# Learned estimates of DFT results for real and hypothetical materials (not calculations)

BrOF3 (space group P212121)
functional: ML-r2SCAN and r2SCAN+rVV10
static dielectric constant ε_0: 6.22

Sr3BN3 (space group P63/mmc)
functional: ML-r²SCAN
static dielectric constant ε_0: 13.0

ordered RbTe0.5Se1.5 (space group P21/c)
functional: ML-r2SCAN and r2SCAN+rVV10
static dielectric constant ε_0: 6.6

Li7PaO6 (space group P1)
functional: ML-r2SCAN+U, with HSE06's ε∞
static dielectric constant ε_0: 11.9

KLiNbOF5 (space group P4/nmm)
functional: ML-r²SCAN
static dielectric constant ε_0: 6.39

Ag8PdGa7O16 (silver palladium gallium oxide) (space group C2/m)
functional: ML-r²SCAN
static dielectric constant ε_0: 11.5

KYW2S8 (potassium yttrium tungsten sulfide) (space group C2/c)
functional: ML-r²SCAN
static dielectric constant ε_0: 9.5

Zn5N6 (zinc nitride) (space group Imm2)
functional: ML-r²SCAN
static dielectric constant ε_0: 12.7

AlV3O9 (aluminum vanadium oxide) (space group P21)
functional: ML-r²SCAN
static dielectric constant ε_0: 7.8

RbSbB2O6 (space group Pmn21)
functional: ML-r²SCAN
static dielectric constant ε_0: 6.9

SrLaTiNbO4N2 (space group P21)
functional: ML-HSE06
static dielectric constant ε_0: 93

SmFeO3 (samarium iron oxide) (space group R3c)
functional: ML-PBEsol+U
static dielectric constant ε_0: 31.1

Sb2O5 (space group P21/m)
functional: ML-r2SCAN and r2SCAN+rVV10
static dielectric constant ε_0: 11.5

LaYIn2S4 (space group P2/m)
functional: ML-r2SCAN and r2SCAN+rVV10
static dielectric constant ε_0: 33.5

Na4ThIr6Se7N4 (space group Cm)
functional: ML-r2SCAN+rVV10 and PBEsol
static dielectric constant ε_0: 19.6

BeGeAsP (space group Cc)
functional: ML-r2SCANh
static dielectric constant ε_0: 10.9